Compound, Method, Remark, Conduction-band offset (KTaO3 minus NaSbO3) [eV]
NaSbO3/KTaO3 on Y0.5Bi0.5Ga0.25Lu0.75O3(001), an ML model of a dielectric-dependent hybrid + spin-orbit coupling, this method failed a lab check, 1.31